Estimated by a model fitted to DFT

Q: What does ML-r2SCAN give for the Ta_Si-V_Si pair in the -1 charge state in Si (Fd-3m) (diamond-cubic)?
A: The long-range migration barrier is 2.21 eV.

Task: estimate the surrogate r2SCAN result for interstitial Mo with charge 0 in AlAs (zinc-blende).
Answer: kinetic barrier to long-range diffusion 1.44 eV

Q: What does ML-r2SCAN give for Au_Si bound to a nearest-neighbour Si vacancy in CoSi2 (Fm-3m) (fluorite-type)?
A: The rate-limiting migration barrier is 1.71 eV.

Q: What does estimated HSE06 give for diffusing Co interstitials in charge state +1 in TiO2 (rutile)?
A: The rate-limiting migration barrier is 0.88 eV.